Machine-learning estimates for possibly hypothetical materials (not first-principles results).

formula & functional & remark & work of separation [J/m²] \\
\hline
film of trigonal SrMg$_{2}$Sb$_{2}$(10$\bar{1}$1) on hexagonal Ge$_{3}$N$_{4}$(10$\bar{1}$0) & ML-r2SCAN+rVV10 & this method failed a lab check & 1.58 \\
film of trigonal Ta$_{2}$C(10$\bar{1}$0) on tetragonal BaTiO$_{3}$(110) & ML-r2SCAN+rVV10 & this method failed a lab check & 2.60 \\
film of cubic CoGa(110) on rhombohedral Y$_{6}$WO$_{12}$(01$\bar{1}$2) & ML-r2SCAN+rVV10 & this method failed a lab check & 1.05 \\
Fm-3m Li2S(110) on P-3m1 La2O3(0001) & ML-r2SCAN+rVV10 & this method failed a lab check & 1.01 \\
P42/mnm MnF2(100) on P42/mnm RuO2(100) & ML-r2SCAN+rVV10 & this method failed a lab check & 2.05 \\
film of cubic ScPt$_{3}$(100) on L12 VRh$_{3}$(111) & ML-r2SCAN+rVV10 & this method failed a lab check & 5.05 \\
film of trigonal SrMg$_{2}$N$_{2}$(0001) on orthorhombic P(010) & ML-r2SCAN+rVV10 & this method failed a lab check & 0.63 \\
film of cubic ScSb(100) on trigonal Ta$_{2}$C(0001), lattice match 4 & ML-r2SCAN+rVV10 & this method failed a lab check & 2.87 \\